Output of a DFT surrogate for possibly hypothetical materials

We ran ML-r²SCAN+rVV10 on AgSb2SnSe4 (P2/m) and found that its λ × ρ0 is 20.7 ×10⁻¹⁶ Ω m².

We ran ML-DFT (r2SCAN) on Sr4Si4O11 (P-4m2) and found that its maximum e33 over all directions is 0.21 C/m2.